The following values are all machine-learning estimates of the named functional's results, rather than calculations or measurements. Some random noise has been added.

Entry for a defect pair of a silver interstitial and a nitrogen interstitial in zinc-blende SiGe (ordered mixed crystal): ML-estimated HSE06 binding energy (positive if they attract) (between neutral defects) = about 1.15 eV.
This section concerns a monovacancy with one Zn and three Sn substituted in its first shell in diamond cubic Si, whose total complex binding energy (summed formation energies of the neutral constituents minus that of the neutral cluster) in ML-estimated HSE06 is 4.5 eV.
The value we adopt for the ML-estimated HSE06 total binding energy of a vacant site bordered by one Sn and two Be in substitutional positions in diamond-cubic Ge (Fd-3m, cubic) (remark: all defects neutral) is 1.8 eV.
ML-estimated HSE06 total neutral-cluster binding energy for the vacancy-dopant cluster P2Zn2V in diamond cubic Si (Fd-3m): about 7.0 eV.
Evaluating the attachment energy (one extra neutral interstitial joining a neutral cluster, positive if bound) for interstitial Zr trapped by a complex of one vacancy and two S on adjoining lattice sites in diamond cubic Si (Fd-3m) with ML-estimated HSE06 gives 2.7 eV.
For the E_bind (positive means attraction) for neutral pair from neutral constituents for the tantalum-manganese pair (Ta_i–Mn_Ge) in diamond-cubic germanium, the ML-estimated HSE06 value is 2.6 eV.
If you need the pairing energy (> 0 is attractive) for neutral pair from neutral constituents for Fe on Si's site next to interstitial N in zinc-blende SiGe (F-43m, an ordered alloy), ML-estimated HSE06 gives about 1.7 eV.
For a defect pair of N at an interstitial site and Ag at an interstitial site (N(i)–Ag(i)) in zinc-blende Si0.5Ge0.5 (F-43m, no. 216, ordered alloy structure), the ML-estimated HSE06 binding energy of the complex (neutral defects, energy cost of separating the pair) is about 1.0 eV.
We consider one O atom in an interstitial position attached to a vacancy with two As on neighbouring lattice sites in diamond cubic Si (Fd-3m), for which the ML-estimated HSE06 neutral-interstitial binding energy is 2.6 eV.
